Estimates from a network trained on simulations (not simulated directly).

With ML-r2SCAN with HSE06 band edges, we obtain for a N substitutional on O in YNbO4 in #88 (at the allowed chemical potentials that minimize its formation energy) (remark: further charges may be stable) a formation energy (E_F = E_g/2) of 1.8 eV.
With ML-r2SCAN with HSE06 band edges, we obtain for a Na substitutional on Ca in CaSO4 in #63 (at the allowed chemical potentials that minimize its formation energy) (remark: further charges may be stable) a formation energy (E_F = E_g/2) of -1.3 eV.
Calculations on the H interstitial in MgZrN2 in #156 (at the allowed chemical potentials that minimize its formation energy) with ML-r2SCAN with HSE06 band edges (remark: further charges may be stable) yield a formation energy (E_F = E_g/2) of 0.8 eV.
With ML-r2SCAN with HSE06 band edges, we obtain for a Sr antisite on the N site in Sr3FeN3 in #63 (at the allowed chemical potentials that minimize its formation energy) (remark: further charges may be stable) a formation energy (E_F = E_g/2) of 3.3 eV.
With ML-r2SCAN+rVV10 with HSE06 band edges, we obtain for C on As's site in Ge2SiAs3 in C2/m (in the growth that favours it most) (remark: further charges may be stable) a formation energy (E_F = E_g/2) of 2.3 eV.
With ML-r2SCAN with HSE06 band edges, we obtain for a Sr antisite on the Ca site in ordered Ca0.5Sr0.5GeO3 in #15 (at the allowed chemical potentials that minimize its formation energy) (remark: further charges may be stable) a formation energy (E_F = E_g/2) of 0.0 eV.
With ML-r2SCAN+rVV10 with HSE06 band edges, we obtain for a P substitutional on S in Rb2S2 in #189 (at the allowed chemical potentials that minimize its formation energy) (remark: further charges may be stable) a formation energy (E_F = E_g/2) of 2.8 eV.
With an ML model of the study of a defect (r2SCAN+rVV10, against HSE06's band edges), we obtain for the H interstitial in Sb2TeSe2 in #160 (remark: further charges may be stable) a ΔE_f of the defect at midgap under optimal growth conditions for its formation of 1.4 eV.
With ML-r2SCAN with HSE06 band edges, we obtain for a Ba substitutional on La in Ca4La8Ti4S3O21 in #14 (at the allowed chemical potentials that minimize its formation energy) (remark: further charges may be stable) a formation energy (E_F = E_g/2) of 0.2 eV.
Calculations on a Li substitutional on Cd in Cd2ZnTe3 in #9 with an ML model of the study of a defect (r2SCAN+rVV10, against HSE06's band edges) (remark: further charges may be stable) yield a ΔE_f of the defect at midgap under optimal growth conditions for its formation of 0.1 eV.
With ML-r2SCAN with HSE06 band edges, we obtain for P on Si's site in Pr5Si2O8(SeO3)3F in P-1 (in the growth that favours it most) (remark: further charges may be stable) a formation energy (E_F = E_g/2) of 0.3 eV.
With ML-r2SCAN with HSE06 band edges, we obtain for the H interstitial in SrAuYSe2S in #63 (at the allowed chemical potentials that minimize its formation energy) (remark: further charges may be stable) a formation energy (E_F = E_g/2) of 1.9 eV.
Calculations on the Te self-interstitial in ordered BaSe0.5Te0.5 in #166 (at the allowed chemical potentials that minimize its formation energy) with ML-r2SCAN+rVV10 with HSE06 band edges (remark: further charges may be stable) yield a formation energy (E_F = E_g/2) of 1.8 eV.
Calculations on a Mg substitutional on Ga in ZnGa2Te4 in #82 (at the allowed chemical potentials that minimize its formation energy) with ML-r2SCAN+rVV10 with HSE06 band edges (remark: further charges may be stable) yield a formation energy (E_F = E_g/2) of 0.2 eV.
With ML-r2SCAN+rVV10 with HSE06 band edges, we obtain for a P substitutional on Ti in TiSnO3 in #11 (at the allowed chemical potentials that minimize its formation energy) (remark: further charges may be stable) a formation energy (E_F = E_g/2) of 0.8 eV.
Calculations on the Na interstitial in ordered LiMg0.5Cd0.5P in #122 (at the allowed chemical potentials that minimize its formation energy) with ML-r2SCAN+rVV10 with HSE06 band edges (remark: further charges may be stable) yield a formation energy (E_F = E_g/2) of 1.3 eV.
With ML-r2SCAN with HSE06 band edges, we obtain for a Hf substitutional on La in La2Zr2O7 in #12 (at the allowed chemical potentials that minimize its formation energy) (remark: further charges may be stable) a formation energy (E_F = E_g/2) of -0.8 eV.
With ML-r2SCAN+rVV10 with HSE06 band edges, we obtain for a Ba substitutional on Ac in AcCl3 in #176 (at the allowed chemical potentials that minimize its formation energy) (remark: further charges may be stable) a formation energy (E_F = E_g/2) of 0.0 eV.
With an ML model of the study of a defect (r2SCAN+rVV10, against HSE06's band edges), we obtain for Ca on Cs's site in CsY2AsS2 in I-42d (remark: further charges may be stable) a ΔE_f of the defect at midgap under optimal growth conditions for its formation of 0.7 eV.
Calculations on a C substitutional on N in InN in #186 (at the allowed chemical potentials that minimize its formation energy) with ML-r2SCAN with HSE06 band edges (remark: further charges may be stable) yield a formation energy (E_F = E_g/2) of 3.0 eV.
With ML-r2SCAN with HSE06 band edges, we obtain for Li on Cd's site in Cd4ZnS5 in R3m (in the growth that favours it most) (remark: further charges may be stable) a formation energy (E_F = E_g/2) of 0.2 eV.
Calculations on a C substitutional on Bi in BiCuPdSe3 in #19 (at the allowed chemical potentials that minimize its formation energy) with ML-r2SCAN with HSE06 band edges (remark: further charges may be stable) yield a formation energy (E_F = E_g/2) of 3.4 eV.
With ML-r2SCAN with HSE06 band edges, we obtain for interstitial Li in YLiSe2 in P212121 (in the growth that favours it most) (remark: further charges may be stable) a formation energy (E_F = E_g/2) of -0.4 eV.
With an ML model of the study of a defect (r2SCAN, against HSE06's band edges), we obtain for the Mg interstitial in CaGeO3 in #62 (remark: further charges may be stable) a ΔE_f of the defect at midgap under optimal growth conditions for its formation of 3.3 eV.
With ML-r2SCAN with HSE06 band edges, we obtain for Sn on Na's site in Na3Sn2ClF6 in R-3c (in the growth that favours it most) (remark: further charges may be stable) a formation energy (E_F = E_g/2) of 1.0 eV.
Calculations on the O vacancy in Ca2BiScO6 in #14 (at the allowed chemical potentials that minimize its formation energy) with ML-r2SCAN with HSE06 band edges (remark: further charges may be stable) yield a formation energy (E_F = E_g/2) of 1.4 eV.
With ML-r2SCAN with HSE06 band edges, we obtain for a Li substitutional on Zn in ordered Mg0.75Zn0.25O in #47 (at the allowed chemical potentials that minimize its formation energy) (remark: further charges may be stable) a formation energy (E_F = E_g/2) of -0.9 eV.
Calculations on O on W's site in WMoTe2Se2 in P-6m2 (in the growth that favours it most) with ML-r2SCAN+rVV10 with HSE06 band edges (remark: further charges may be stable) yield a formation energy (E_F = E_g/2) of 3.5 eV.
Calculations on the S self-interstitial in ZnS in #225 (at the allowed chemical potentials that minimize its formation energy) with ML-r2SCAN with HSE06 band edges (remark: further charges may be stable) yield a formation energy (E_F = E_g/2) of 1.9 eV.
With an ML model of the study of a defect (r2SCAN, against HSE06's band edges), we obtain for an Ag substitutional on Ca in CaGa2O4 in #62 (remark: further charges may be stable) a ΔE_f of the defect at midgap under optimal growth conditions for its formation of 0.9 eV.
Calculations on the As vacancy in KNaLiAs in #164 (at the allowed chemical potentials that minimize its formation energy) with ML-r2SCAN with HSE06 band edges (remark: further charges may be stable) yield a formation energy (E_F = E_g/2) of 0.5 eV.
Calculations on the H interstitial in CaAgSbTe3 in #11 (at the allowed chemical potentials that minimize its formation energy) with ML-r2SCAN+rVV10 with HSE06 band edges (remark: further charges may be stable) yield a formation energy (E_F = E_g/2) of 1.6 eV.